Estimated by a model fitted to DFT

1. cubic Sc2O3 (#206), C-on-Sc substitution paired with a C-on-Sc substitution: estimated DFT-HSE06 Eb (isolated defects minus complex) for Fermi energy at the conduction band edge 0.92 eV
2. h-BN (#194), Mo-on-B substitution paired with a missing N atom: ML-DFT-HSE06 Eb (isolated defects minus complex) for Fermi energy at the valence band edge 0.27 eV
3. MgO, C-on-O substitution paired with a Ti-on-Mg substitution: estimated DFT-HSE06 Eb (isolated defects minus complex) for C_O[0] + Ti_Mg[+2] ⇌ (C_O-Ti_Mg)[+2] 0.86 eV
4. fluorite CaF2, O-on-F substitution paired with Ni at an interstitial site: surrogate DFT-HSE06 Eb (isolated defects minus complex) for Fermi energy at mid-gap 1.3 eV
5. rhombohedral AlLaO3 (#167), Mg-on-Al substitution paired with a Zr-on-Al substitution: estimated DFT-HSE06 Eb (isolated defects minus complex) for Mg_Al[+1] + Zr_Al[+1] ⇌ (Mg_Al-Zr_Al)[+2] 0.06 eV
6. ceria (CeO2) (Fm-3m), C on Ce's site next to interstitial Ni: ML-predicted DFT-HSE06 Eb (isolated defects minus complex) for C_Ce[0] + Ni_i[+2] ⇌ (C_Ce-Ni_i)[+2] 1.77 eV
7. ZnO, C-on-O substitution paired with an Y-on-Zn substitution: surrogate DFT-HSE06 Eb (isolated defects minus complex) for C_O[+2] + Y_Zn[+1] ⇌ (C_O-Y_Zn)[+3] -0.73 eV
8. 4H-SiC (P63mc), vacancy of C next to interstitial Cr: surrogate DFT-HSE06 Eb (isolated defects minus complex) for V_C[+2] + Cr_i[+1] ⇌ (V_C-Cr_i)[+3] 0.62 eV
9. β-Si3N4, As-on-N substitution paired with a C-on-N substitution: ML-DFT-HSE06 Eb (isolated defects minus complex) for Fermi energy at mid-gap 0.13 eV
10. bixbyite In2O3, In-on-O antisite paired with Be at an interstitial site: surrogate DFT-HSE06 Eb (isolated defects minus complex) for In_O[+3] + Be_i[+2] ⇌ (In_O-Be_i)[+5] -1.53 eV
11. Si, substitutional Ag paired with Li at an interstitial site: estimated DFT-HSE06 Eb (isolated defects minus complex) for Ag_Si[-2] + Li_i[+1] ⇌ (Ag_Si-Li_i)[-1] 1.2 eV
12. orthorhombic Si2N2O (#36), As-on-O substitution paired with a Be-on-Si substitution: estimated DFT-HSE06 Eb (isolated defects minus complex) for As_O[0] + Be_Si[-2] ⇌ (As_O-Be_Si)[-2] 0.45 eV
13. Ge, substitutional S paired with Li at an interstitial site: ML-estimated DFT-HSE06 Eb (isolated defects minus complex) for neutral pair from neutral constituents 0.61 eV
14. alpha-quartz SiO2, Fe-on-Si substitution paired with a Zr-on-Si substitution: surrogate DFT-HSE06 Eb (isolated defects minus complex) for Fe_Si[0] + Zr_Si[0] ⇌ (Fe_Si-Zr_Si)[0] 0.3 eV
15. zinc-blende GaAs (F-43m), Ag on Ga's site next to C on As's site: estimated DFT-HSE06 Eb (isolated defects minus complex) for Ag_Ga[0] + C_As[-1] + h⁺ ⇌ (Ag_Ga-C_As)[0] 0.02 eV
16. GaN, Mo-on-Ga substitution paired with a N self-interstitial: ML-DFT-HSE06 Eb (isolated defects minus complex) for Mo_Ga[+2] + N_i[+1] ⇌ (Mo_Ga-N_i)[+3] -0.39 eV
17. monoclinic ZrO2 (P21/c), Si on Zr's site next to interstitial Mn: ML-predicted DFT-HSE06 Eb (isolated defects minus complex) for Si_Zr[0] + Mn_i[+2] ⇌ (Si_Zr-Mn_i)[+2] 1.27 eV
18. monoclinic ZrHfO4 (#7), In-on-Zr substitution paired with a Ta-on-Zr substitution, an ordered alloy: ML-predicted DFT-HSE06 Eb (isolated defects minus complex) for Fermi energy at the conduction band edge -0.33 eV
19. m-HfO2, Na-on-Hf substitution paired with a Zr-on-Hf substitution: surrogate DFT-HSE06 Eb (isolated defects minus complex) for neutral pair from neutral constituents 0 eV
20. alpha-Al2O3 (R-3c), Fe on Al's site next to Zr on Al's site: estimated DFT-HSE06 Eb (isolated defects minus complex) for Fermi energy at the conduction band edge 0.63 eV
21. zinc blende SiGe (#216), vanadium-on-Si substitution paired with Cr at an interstitial site, an ordered alloy: surrogate DFT-HSE06 Eb (isolated defects minus complex) for neutral pair from neutral constituents 1.19 eV
22. alpha-SnO, La-on-Sn substitution paired with a Na-on-Sn substitution: ML-estimated DFT-HSE06 Eb (isolated defects minus complex) for La_Sn[+1] + Na_Sn[-1] ⇌ (La_Sn-Na_Sn)[0] 0.33 eV
23. monoclinic ZnGaInO4 (#10), Al-on-In substitution paired with Na at an interstitial site, an ordered alloy: ML-predicted DFT-HSE06 Eb (isolated defects minus complex) for Fermi energy at the valence band edge 0.09 eV
24. zinc-blende CdTe (F-43m), interstitial O next to interstitial vanadium (V, which isn't a vacancy): ML-predicted DFT-HSE06 Eb (isolated defects minus complex) for O_i[0] + vanadium_i[0] ⇌ (O_i-vanadium_i)[0] 0.32 eV